# Neural-network predictions for known or invented materials (not calculations)

Q: What does ML-r2SCAN with spin–orbit coupling give for C8H18BrLiP2O4 [Fdd2, orthorhombic]?
A: The VB spin splitting is 2.11 meV.

Q: What does ML-DFT-r2SCAN give for palladium phosphide (Pd4P) [Pm, monoclinic]?
A: The cohesive energy is 4.37 eV/atom.

Task: estimate the ML-DFT-r2SCAN result for Tl2Te3Se7 [P-1, triclinic] (at 300 kelvin).
Answer: Wigner coherence term as a percentage of total κL 39.5

Q: What does ML-DFT-r2SCAN give for intermetallic Mn2Zn4Pd5Au8 [C2/m, monoclinic]?
A: The CIELAB lightness L* is 80.5.

Q: What does ML-DFT-r2SCAN give for Ti8Ge2W2C3 [P-31m, trigonal]?
A: The reflectance at a wavelength of 650 nm is 53.0 %.

Q: What does ML-DFT-r2SCAN give for Co3In4Al3 [Im-3m]?
A: The abs(P(EF)) is 1.0 %.

Q: What does ML-DFT-r2SCAN give for intermetallic CaFeBi [P4mm, tetragonal]?
A: The abs(P(EF)) is 0.0 %.

Task: estimate the ML-DFT-r2SCAN result for intermetallic La4Ag3Au [Pmm2, orthorhombic].
Answer: C33 71 GPa

Q: What does ML-r2SCAN+U shifted to the HSE06 gap give for strontium palladium vanadium oxide (Sr2PdVO6) [P2_1/c, monoclinic]?
A: The refractive index n (λ → ∞) is 3.14.

Task: estimate the ML-DFT-r2SCAN result for yttrium gallium silver sulfide (Y3GaAgS3) [P-42m, tetragonal].
Answer: cell volume per atom 22.0 Å³ per atom

Q: What does ML-DFT-r2SCAN give for silver iron germanide (Ag4Fe4Ge) [I4/mmm, tetragonal]?
A: The interband ε2 at 1.25 eV is 30.1.

Q: What does ML-DFT-r2SCAN give for Mg6Li7Zn16 [Fm-3m]?
A: The density of electronic states at εF is 0.227 per eV per atom.

Q: What does ML-DFT-HSE06 give for InGePS [P6_3mc, hexagonal]?
A: The electronic polarisability is 15.5 Å³ per formula unit.

Q: What does ML-DFT-r2SCAN give for dicobalt silicide [Pnma, orthorhombic]?
A: The root-mean-square Fermi velocity is 2.53 ×10⁵ m/s.

Task: estimate the ML-DFT-r2SCAN result for potassium silver zirconium fluoride (KAgZrF6) [P312, trigonal].
Answer: ratio of bulk modulus to shear modulus 3.48

Task: estimate the ML-DFT-r2SCAN result for V2Sb2Pd3Rh9O29 [Pc, monoclinic].
Answer: largest local moment 0.53 Bohr magnetons

Task: estimate the ML-r2SCAN+rVV10 and r2SCAN result for Sb2TeS2 [R3m].
Answer: hole-polaron mass m_pol 0.52 m₀

Q: What does ML-r2SCAN, against HSE06's band edges give for interstitial P in La2O2(O2) [C2/m]?
A: The depth of the defect's deepest level from the nearer band edge is 2.64 eV.

Task: estimate the ML-DFT-r2SCAN result for Ca10Al2CuSi3Rh2 [P4/mmm].
Answer: interband ε2 at 1.5 eV 19.8

Q: What does ML-DFT-r2SCAN give for Ba3Sr9Li4Te4F20 [P4/nmm, tetragonal]?
A: The vibrational free energy at 600 K is -133 meV atom⁻¹.

Q: What does ML-r2SCAN+rVV10 shifted to the HSE06 gap give for Sr4AsSe2Br [I4/mmm]?
A: The birefringence at 589 nm is 0.053.

Q: What does ML-DFT-r2SCAN give for barium iridium tantalum oxide (Ba2IrTaO6) [Fm-3m, cubic]?
A: The r2SCAN band gap without spin-orbit coupling is 1.97 eV.

Task: estimate the ML-r2SCAN+U result for the (1 0 3) surface plane of magnesium cobalt vanadium oxide (Mg6CoVO8) [P4/mmm, tetragonal].
Answer: filled surface-state level above Ev 0.208 eV

Q: What does ML-r2SCAN+rVV10 shifted to the HSE06 gap give for cesium scandium neptunium selenide (Cs2Sc2NpSe6) [C2/m, monoclinic]?
A: The theoretical maximum power conversion efficiency of a 0.5 μm thick solar cell from direct absorption is 8.9 %.

Q: What does ML-DFT-r2SCAN give for PuTaB2 [Pnma]?
A: The root-mean-square Fermi velocity is 1.70 ×10⁵ m/s.

Q: What does ML-DFT-r2SCAN give for magnesium iridium silicide (Mg2Ir3Si) [R-3m, rhombohedral]?
A: The C13 is 127 GPa.

Task: estimate the ML-DFT-r2SCAN result for intermetallic Mn8Co [I4/mmm, tetragonal].
Answer: interband ε2 at 3 eV 15.5

Task: estimate the ML-DFT-HSE06 result for Li2MgHI3 [I-42m, tetragonal].
Answer: estimated minimum direct band gap with spin-orbit coupling 4.87 eV

Q: What does ML-DFT-HSE06 give for cobalt protactinium titanium oxide (CoPaTi2O8) [P-1, triclinic]?
A: The refr. index is 2.37.

Q: What does ML-DFT-r2SCAN give for radium palladium fluoride (RaPdF4) [I4/mcm, tetragonal] (at 300 kelvin)?
A: The heat-capacity-weighted anharmonic linewidth-to-frequency ratio in percent is 4.89.

Task: estimate the ML-DFT-r2SCAN result for rubidium lithium protactinium sulfide (Rb2LiPaS4) [P2/m, monoclinic].
Answer: estimated minimum direct band gap with spin-orbit coupling 1.69 eV

Task: estimate the ML-r2SCAN+rVV10 result for K3MgBr3Cl2 [I-4, tetragonal].
Answer: cohesive energy 3.32 eV/atom